Approximate values from a learned model for real and hypothetical materials.

- AuMg2Ag (Cmcm, #63): ML-r2SCAN perceptual lightness L* 91.5
- CuAgAu (Aem2): ML-r2SCAN perceptual lightness L* 86.5
- Nb4Ge2CO (Immm): ML-r2SCAN perceptual lightness L* 78.8
- In2GaNi6Ir9Rh5 (P-3m1, #164): ML-r2SCAN perceptual lightness L* 86.1
- LaPdZn2Au (Imm2, #44): ML-r2SCAN perceptual lightness L* 80.6
- AlB2-type ytterbium disilicide: ML-r2SCAN perceptual lightness L* 85.6
- Sc3AuCa5 (I4/m, #87): ML-r2SCAN perceptual lightness L* 81.5
- Zn2Pt3Sn (Pmm2): ML-r2SCAN perceptual lightness L* 79.8